These calculated values have been blurred a little, so none is exact.

At the approximate r2SCAN+rVV10 with HSE06 band edges level, the conduction band offset of LaOBr with respect to ZrSe3 for a bilayer with LaOBr on top of ZrSe3 is about 2.28 eV.
Turning to the Ge/Si(111) heterojunction with Te on an interfacial Ge or Si site (at a coverage of 1.95 × 10¹⁴ atoms cm⁻²), the approximate r²SCAN total energy with the impurity replacing Si in the first atomic layer of Si minus that with it at the main interface site amounts to 0.02 eV.
The approximate r²SCAN (5+/4+) thermodynamic transition level above the valence band edge for the C-Zr pair (C_O–Zr_Ga) in β-Ga2O3 (remark: C_O–Zr_Ga(+5) has rearranged away from the named sites; C_O–Zr_Ga(+5) may not be converged; C_O–Zr_Ga(+4) has rearranged away from the named sites; C_O–Zr_Ga(+4) may not be converged) is about 1.10 eV.
For the B-N pair (B_Ga–N_As) in AsGa (remark: B_Ga–N_As(-2) has rearranged away from the named sites), approximate r²SCAN gives the metastable (-/2-) thermodynamic transition level above the valence band edge as about 0.5 eV.
